Estimates, from a fitted model

For each compound: ML-estimated phonon thermal conductivity [W/(m K)]; ML-estimated volume per atom [Å³]; ML-estimated Debye temperature [K]; ML-estimated thermal conductivity k [W/(m K)]
Cu0.46K0.54GaTe2 = 0.9 30.3 172 1.04
SrGe2P2 = 4.7 22.9 345 3.68
Sc5Te2Pt2 = 3.0 21.5 252 4.52
K3CeAs2Se8 = 0.54 30.6 159 0.70
TbPt2B2 = 7.4 14.12 247 18.5
NbAlRh2 = 7.3 14.67 343 16.9
TbMg2Bi2 = 4.0 29.3 214 3.48
Sr5Mg6Al2 = 1.5 31.1 270 9.8
FeVBi6 = 1.1 26.6 126 1.93
MgTi(CoSb)2 = 3.5 17.74 346 10.5
La0.97Y0.03N0.94 = 4.5 18.42 358 3.83
Ba4CeSi3 = 1.1 34.3 182 0.95
SnAsS3 = 1.8 23.5 214 1.52
CaCo1.588Ni0.302Sb0.08As1.92 = 4.1 16.74 282 11.9
Ga0.06Cu2Ge0.94Se3 = 2.1 21.7 240 1.59
AlSiTe3 = 1.9 29.3 190 1.24
ZrCoAs = 13 15.17 440 7.8
Ag2Hg3Se4 (C2/c, No. 15) = 0.30 25.0 132 0.394
Pb0.4Sn0.4In0.2S0.75Te0.25 = 0.58 26.9 185 0.485
Rh0.88Pd1.407Ta0.603Sn = 1.8 16.09 212 9.3
Li6Sn2Ir3O13 = 4.3 10.09 395 3.17
RuPdSn6 = 1.3 22.0 229 10.6
Hf2In3Si6Ir3 = 4.2 16.59 321 10.7
Eu5Ge6Au2 = 1.6 24.7 219 3.38